Surrogate-model predictions

Within ML-HSE06, Cl in place of one C atom next to a N atom occupying a C site in 4H-SiC is found to have a binding energy of the pair in charge state +3 of -0.68 eV. Within surrogate HSE06, an In_Mg substitution beside Cd substituting for Mg in rock-salt MgO (remark: shallow levels aren't counted) is found to have a ε(+2/+1) referenced to the valence band edge of 0.54 eV. Within surrogate HSE06, chlorine in place of one arsenic atom next to nitrogen replacing an arsenic atom in zinc-blende GaAs in F-43m is found to have a pair binding energy for a Fermi level at the valence band's top of 0.16 eV. Within surrogate HSE06, the Mo_In-Fe_i complex in bixbyite In2O3 is found to have a complex binding energy, Mo_In(+2) + Fe_i(+2) → Mo_In–Fe_i(+4) of -1.33 eV. C on O's site next to interstitial Mn in beta-Ga2O3 in C2/m was studied in ML-estimated HSE06 (remark: shallow levels aren't counted), where its +2/+1 thermodynamic level below the CBM equals 1.83 eV. Within ML-predicted HSE06, the 0 state of Re interstitial in zinc-blende CdTe is found to have an activation energy for migration of 0.93 eV. Within ML-predicted HSE06, a single Cu interstitial and substitutional Ta on the Hf site on neighbouring sites in monoclinic HfO2 is found to have a charge-neutral pair binding energy of 0.66 eV. Within estimated HSE06, a complex of hafnium substituting for gallium and substitutional tungsten on the gallium sublattice in wurtzite GaN in P63mc is found to have an equilibrium binding energy at mid-gap of -0.51 eV. Within ML-estimated r2SCAN, Ca interstitial in charge state +2 in bulk 2H-WS2 is found to have a hopping barrier for long-range diffusion of 1.41 eV. A nearest-neighbor pair of Mg in place of one Ti atom and In in place of one Ti atom in rutile TiO2 in P42/mnm was studied in ML-estimated HSE06, where its charge-neutral pair binding energy equals 0.42 eV. The first-neighbour pair formed by a single Y atom replacing Zn and a single I atom replacing O in wurtzite ZnO in P63mc was studied in surrogate HSE06, where its neutral binding energy equals -0.52 eV. A complex of the Te-on-As substitution and one S atom in place of a host As atom at nearest-neighbour separation in cubic BAs was studied in ML-predicted HSE06 (remark: shallow levels aren't counted), where its transition level below conduction band (+2/0) equals 0.6 eV. Within ML-predicted HSE06, the Ag_Ge-Be_Ge pair in rutile GeO2 in P42/mnm is found to have a binding energy for Ag_Ge(-3) + Be_Ge(-2) → Ag_Ge–Be_Ge(-5) of -1.86 eV. Within ML-estimated HSE06, a defect pair of interstitial vanadium and interstitial F in diamond cubic Si in No. 227 is found to have an E_b (F_{i}^{1+} + vanadium_{i}^{1+} ⇌ (F_{i}-vanadium_{i})^{2+}, > 0 is attractive) of 0.42 eV. The nearest-neighbour configuration of the Sn-on-Si substitution and the C-on-N substitution in beta-Si3N4 in P63/m was studied in ML-estimated HSE06, where its fixed-charge binding energy (q = -3) equals -1.09 eV. Within surrogate r2SCAN, Cu_i, q = +2 in θ-Al2O3 is found to have a migration barrier of 0.29 eV.